Machine-learning estimates, not calculations

With ML-predicted r²SCAN+rVV10, we obtain for the BaPd(111) [Cmcm]/LaPd3(100) [Pm-3m] interface a W_sep of 2.3 J/m2.

With ML-predicted r²SCAN+rVV10, we obtain for the Ti9Se2(010) [Pbam]/BaGeF6(10-10) [R-3m] interface (remark: this method failed a lab check: work of separation) a W_sep of 0.9 J/m2.

Calculations on the Sc2S3(001) [Fddd]/RbNdO2(10-14) [R-3m] interface with ML-predicted r²SCAN+rVV10 yield a W_sep of 0.8 J/m2.

Calculations on the Pd(111) [Fm-3m]/BaNiF6(10-10) [R-3m] interface with ML-predicted r²SCAN+rVV10 (remark: this method failed a lab check: work of separation) yield a W_sep of 0.9 J/m2.

With ML-predicted r²SCAN+rVV10, we obtain for the Mg(0001) [P6_3/mmc]/NbAs(103) [I4_1md] interface a W_sep of 1.6 J/m2.

Calculations on the ThSe(100) [Fm-3m]/RbCl(100) [Fm-3m] interface with ML-predicted r²SCAN+rVV10 (remark: this method failed a lab check: work of separation) yield a W_sep of 0.2 J/m2.

With ML-predicted r²SCAN+rVV10, we obtain for the Ti2AlC(0001) [P6_3/mmc]/Tl(10-11) [P6_3/mmc] interface a W_sep of 2.4 J/m2.

Calculations on the HfO2(110) [Fm-3m]/ZrO2(100) [P4_2/nmc] interface with ML-predicted r²SCAN+rVV10 yield a W_sep of 3.5 J/m2.

Calculations on I41/amd Sn(101) on P63/mmc Ti2AlC(0001) with ML-predicted r²SCAN+rVV10 yield a W_sep of 3.3 J/m2.

With ML-predicted r²SCAN+rVV10, we obtain for the FeCo(110) [Pm-3m]/Zr2Si(001) [I4/mcm] interface a W_sep of 4.1 J/m2.

With ML-predicted r²SCAN+rVV10, we obtain for the Ti(10-11) [P6_3/mmc]/Pd7Se4(010) [P2_12_12] interface a W_sep of 4.2 J/m2.

Calculations on the As2O5(100) [P2_12_12_1]/LiRhO2(10-14) [R-3m] interface with ML-predicted r²SCAN+rVV10 yield a W_sep of 2 J/m2.

With ML-predicted r²SCAN+rVV10, we obtain for the CaAg(010) [Cmcm]/Ag2BaGeS4(110) [I-42m] interface (remark: this method failed a lab check: work of separation) a W_sep of 1.5 J/m2.

With ML-predicted r²SCAN+rVV10, we obtain for the Pd2Si(11-21) [P-62m]/PrHg(111) [Pm-3m] interface a W_sep of 2.5 J/m2.

Calculations on P63/mmc Mg(0001) on Im-3m Ta(111) with ML-predicted r²SCAN+rVV10 yield a W_sep of 2.6 J/m2.

Calculations on the CrB4(100) [Pnnm]/NdS2(010) [P2_1/c] interface with ML-predicted r²SCAN+rVV10 (remark: this method failed a lab check: work of separation) yield a W_sep of 2.6 J/m2.